Ni3Se3V2O12 [I212121, #24] was studied in ML-r2SCAN+U, where its magnetic energy difference ΔE = E_other − E_FM (lowest-energy other order) equals -8 meV per magnetic atom.

Within ML-r2SCAN+U+rVV10 and HSE06, K2MoCl6 [C2/m, #12] is found to have an ionic part of the relative permittivity of 3.5.

Cs4Na2LaGaMo6O24 [C2/c, #15] was studied in ML-r2SCAN, where its cohesive energy equals 5.4 eV per atom.

La3SnTe2 [C2/c, #15] was studied in ML-r2SCAN+rVV10, where its root mean square (RMS) electron velocity on the Fermi surface equals 6.0 ×10⁵ m/s.

BiF [R-3m, #166] was studied in ML-r2SCAN+rVV10, where its second-order elastic constant C13 equals 23 GPa.

V2BN [Cmcm] was studied in ML-r2SCAN, where its unscreened Drude plasma energy equals 4.0 eV.

Within ML-r2SCAN, Ta8Fe5Co4Ni15 [R-3m] is found to have a magnetization M of 0.45 μB/atom.

Within ML-r2SCAN+rVV10, SrZr4Se8 [R-3m] is found to have an interband part of Im ε(ω) at a photon energy of 0.75 eV of 0.5.

Ca6Mn2AlTe3N5 [R-3c, #167] was studied in ML-r2SCAN+rVV10, where its atomization energy per atom with SOC equals 4.5 eV per atom.

Rb3ScAs2 [Ibam, #72] was studied in ML-r2SCAN, where its mean atomic volume equals 37 Å³ per atom.

Ca2Gd2N7Cl3F2 [P-1, #2] was studied in ML-r2SCAN, where its average elastic wave velocity v_m equals 2.9 km/s.

Ti24.8Si6.2Ca3.4O65.5 glass was studied in ML-r2SCAN with HSE06's shift (remark: a learned potential made the glass; this method failed a lab check), where its refractive index at 633 nm equals 2.15.